Estimated by a model fitted to DFT

cubic ScPt(110) on perovskite LaRhO3(001)
functional: ML-estimated r2SCAN+rVV10
remark: this method failed a lab check: work of separation
separation work: 3.4 J m⁻²

δ-NbN(100) on cubic Pd3Sn(100)
functional: ML-estimated r2SCAN+rVV10
separation work: 2.6 J m⁻²

P21/c NdSe2(100) on P4/nmm NdSF(001)
functional: ML-estimated r2SCAN+rVV10
separation work: 0.4 J m⁻²

rhombohedral KLuS2(0001) on X1-La2SiO5(100)
functional: ML-estimated r2SCAN+rVV10
separation work: 0.5 J m⁻²

cubic CoSi2(111) on hexagonal NdGa2(0001)
functional: ML-estimated r2SCAN+rVV10
separation work: 2.8 J m⁻²

P63/mmc AuSn(10-10) on Pmc21 AlInN2(010) [wurtzite (10-10)]
functional: ML-estimated r2SCAN+rVV10
remark: this method failed a lab check: work of separation
separation work: 1.9 J m⁻²

L12 ThRh3(111) on cubic Xe(111)
functional: ML-estimated r2SCAN+rVV10
remark: this method failed a lab check: work of separation
separation work: 0.3 J m⁻²

cubic YSe(100) on hexagonal SrP(10-10)
functional: ML-estimated r2SCAN+rVV10
remark: this method failed a lab check: work of separation
separation work: 1.1 J m⁻²

Fe(110) on TiSi2(010) (C49 structure)
functional: ML-estimated r2SCAN+rVV10
remark: this method has passed no lab check, and failed one on pairs that react
ideal work of separation (W_sep): 3.9 J m⁻²

tetragonal Ga2AsP(100) [zincblende (110)] on orthorhombic AlGaN2(100) [wurtzite (11-20)]
functional: ML-estimated r2SCAN+rVV10
separation work: 1.4 J m⁻²

Pm-3m TbMg(100) on Fm-3m VN(100)
functional: ML-estimated r2SCAN+rVV10
separation work: 2.7 J m⁻²

Fm-3m TiC(100) on Fd-3m HfMo2(100)
functional: ML-estimated r2SCAN+rVV10
separation work: 3.3 J m⁻²